Estimated by a model fitted to DFT

Fm-3m Pt(111) on Fm-3m Cs2ZrCl6(110) / ML-predicted r2SCAN+rVV10 (remark: this method failed a lab check: work of separation) / work of separation: 0.4 J/m²
R-3m PdCoO2(01-12) on Pnma CuSbS2(001) / ML-predicted r2SCAN+rVV10 (remark: this method failed a lab check: work of separation) / work of separation: 1.1 J/m²
SrMg<sub>2</sub>As<sub>2</sub>(0001) on top of AlP(110) / ML-predicted r2SCAN+rVV10 / work of separation: 0.9 J/m²
Hf<sub>2</sub>S(10-12) on top of V(100) / ML-predicted r2SCAN+rVV10 / work of separation: 3.6 J/m²
InAs(100) on top of Ba<sub>3</sub>P<sub>4</sub>(110) / ML-predicted r2SCAN+rVV10 / work of separation: 1 J/m²
ZnF<sub>2</sub>(100) covered by Ir(111) / ML-predicted r2SCAN+rVV10 (remark: this method has passed no lab check, and failed one on pairs that react) / work of separation: 0.5 J/m²
P-3m1 PdTe2(0001) on Cmcm Y3Ge4(001) / ML-predicted r2SCAN+rVV10 / work of separation: 1.4 J/m²
MgGeP<sub>2</sub>(001) on top of CaZrO<sub>3</sub>(010) / ML-predicted r2SCAN+rVV10 / work of separation: 1.2 J/m²
Pm-3m Cu3Au(110) on F-43m InSb(110) / ML-predicted r2SCAN+rVV10 (remark: this method failed a lab check: work of separation) / work of separation: 1.7 J/m²
Cu<sub>3</sub>Au(111) on top of TiS<sub>2</sub>(0001) / ML-predicted r2SCAN+rVV10 (remark: this method failed a lab check: work of separation) / work of separation: 1.2 J/m²
Pt<sub>5</sub>Se<sub>4</sub>(001) on top of Cu<sub>2</sub>S(101) / ML-predicted r2SCAN+rVV10 (remark: this method failed a lab check: work of separation) / work of separation: 0.8 J/m²
VSi<sub>2</sub>(0001) covered by Be(0001) / ML-predicted r2SCAN+rVV10 (remark: this method has passed no lab check, and failed one on pairs that react) / work of separation: 2.9 J/m²
PbSe(111) on top of CaI<sub>2</sub>(0001) / ML-predicted r2SCAN+rVV10 / work of separation: 0.2 J/m²
Fm-3m BaF2(111) on F-43m GaP(110) / ML-predicted r2SCAN+rVV10 / work of separation: 0.6 J/m²
CaZnF<sub>4</sub>(112) on top of SbI<sub>3</sub>(0001) / ML-predicted r2SCAN+rVV10 / work of separation: 0.3 J/m²
orthorhombic BaTiO<sub>3</sub>(100) on top of Zn<sub>2</sub>SnO<sub>4</sub>(001) [spinel (100)] / ML-predicted r2SCAN+rVV10 / work of separation: 1.5 J/m²